Within ML-DFT (r2SCAN), RuMo3V2 (space group I4_1/amd) is found to have a reflectance (λ = 550 nm) of 62 %.
WV4S8 (space group P6_3/mmc) was studied in ML-DFT (r2SCAN), where its reflectance (λ = 550 nm) equals 38 %.
Within ML-DFT (r2SCAN), Sr8Al9In3Ga16Ir4 (space group P-4m2) is found to have a reflectance (λ = 550 nm) of 57 %.
Within ML-DFT (r2SCAN), MoW2Nb (space group F-43m) is found to have a reflectance (λ = 550 nm) of 55 %.
Within ML-DFT (r2SCAN), UN3B2 (space group P6/mmm) is found to have a reflectance (λ = 550 nm) of 25 %.
Ru4Zn9Al3Y2Sr6 (space group R3m) was studied in ML-DFT (r2SCAN), where its reflectance (λ = 550 nm) equals 55 %.
Tl2Mn3S6 (space group C2/m) was studied in ML-DFT (r2SCAN), where its reflectance (λ = 550 nm) equals 33 %.
CdTa2 (space group I4/mmm) was studied in ML-DFT (r2SCAN), where its reflectance (λ = 550 nm) equals 53 %.